Estimated by a model fitted to DFT

| Crystal | System | Theory | Remark | Result |
|---|---|---|---|---|
| 4H-SiC | Ti at a site normally held by Si as a nearest neighbour of a single C interstitial | ML-estimated HSE06 | - | fixed-charge binding energy for Ti_Si(0) + C_i(+2) → Ti_Si–C_i(+2) 0.91 eV |
| monoclinic HfO2 | complex of a C atom occupying an O site and a Be interstitial | ML-HSE06 | shallow levels aren't counted | transition level above valence band (+2/0) 2.32 eV |